Machine-learning estimates for possibly hypothetical materials (not simulated directly)

ML-r2SCAN gives a dilute In solute in Hf (P63/mmc) a solution energy E_sol (elemental solute reference) of -0.57 eV.
ML-r2SCAN+rVV10 predicts that the IrO2(110)/1L h-BN contact has an unrelaxed W_sep of 0.70 J m⁻².